Properties predicted by machine learning for real and hypothetical materials (not simulated directly):

Q: What does ML-r2SCAN+rVV10 give for AlN(0001)B/cubic ZrO2(111), fit 2 (remark: this method failed a lab check)?
A: The work of interfacial separation is 2.64 J/m^2.

Q: What does ML-r2SCAN+rVV10 give for hexagonal CdSe(10-10)/Hg3As2(10-11) [P-3m1] (remark: this method failed a lab check)?
A: The work of interfacial separation is 0.54 J/m^2.

Q: What does ML-r2SCAN+rVV10 give for CuAl(10-1)/MoP2(111) (remark: this method failed a lab check)?
A: The work of interfacial separation is 2.35 J/m^2.

Q: What does ML-r2SCAN+rVV10 give for RbLuO2(10-14)/WSe2(0001) (remark: this method failed a lab check)?
A: The work of interfacial separation is 0.37 J/m^2.

Q: What does ML-r2SCAN+rVV10 give for P-3m1 TiTe2(0001) on R-3m LaCuO2(01-12) (remark: this method failed a lab check)?
A: The work of interfacial separation is 0.44 J/m^2.

Task: estimate the ML-r2SCAN+rVV10 result for HgCdTe2(112) [zincblende (110)]/tetragonal ZrO2(100) (remark: this method failed a lab check).
Answer: work of interfacial separation 0.57 J/m^2

Task: estimate the ML-r2SCAN+rVV10 result for CaO(100)/RbAgO(100), fit 4 (remark: this method failed a lab check).
Answer: work of interfacial separation 0.38 J/m^2

Q: What does ML-r2SCAN+rVV10 give for Fm-3m SnTe(110) on I-4 Cu2ZnSnS4(001), fit 3 (remark: this method failed a lab check)?
A: The work of interfacial separation is 0.74 J/m^2.